Neural-network predictions.

Within ML-GW (G0W0 from HSE06), Na2SrPuF8 (I-4m2) is found to have a predicted bandgap of 6.51 eV.
Within ML-HSE06+D3, monoclinic Ge2 Mg2 P1 Sb3 (C2) is found to have a predicted bandgap of 1.11 eV.
Within ML-HSE06, orthorhombic Ag4 S1 Se1 (Imma) is found to have a predicted bandgap of 0.43 eV.
Within ML-HSE06, cubic Cu1 P1 Rh1 (F4̄3m) is found to have a predicted bandgap of 0.00 eV.
Within ML-HSE06, MnWO4 (Cmcm) is found to have a predicted bandgap of 4.21 eV.
Within ML-HSE06, tetragonal Ga2 Hg1 Te4 (I4̄) is found to have a predicted bandgap of 1.53 eV.
monoclinic C₁₂H₁₄N₂O₄S (Pc) was studied in ML-HSE06, where its predicted bandgap equals 3.95 eV.
Within ML-HSE06, Ca4Se3Cl2 (Pcca) is found to have a predicted bandgap of 3.59 eV.
Within ML-HSE06, rhombohedral Ag1 B2 Cl8 Tl1 (R3̄) is found to have a predicted bandgap of 5.54 eV.
Within ML-HSE06, rhombohedral O16 Pt1 Zn7 (R3̄) is found to have a predicted bandgap of 3.32 eV.
tetragonal Ag1 S2 Tl1 (P4/mbm) was studied in ML-HSE06, where its predicted bandgap equals 0.00 eV.
trigonal Au15 Eu5 O2 Ta4 Zr4 (P3̄m1) was studied in ML-HSE06, where its predicted bandgap equals 0.00 eV.